Machine-learning estimates, not calculations

Compound  Space group  Case  Theory  Result
ZrO2  P21/c  substitutional Cd on the Zr sublattice diffusing with a Zr vacancy carrying total charge -6, monoclinic  surrogate r2SCAN  migration barrier 2.16 eV
3C-SiC  -  vacancy-assisted Re on C sites (with V_C) in charge state +1  ML-r2SCAN  kinetic barrier to long-range diffusion 5.47 eV
HfSiO4  -  P_i in charge state +3, zircon-type  ML-predicted r2SCAN  diffusion barrier 1.86 eV
GaP  F-43m  interstitial W atoms in charge state +1, zinc-blende  surrogate r2SCAN  migration energy 1.28 eV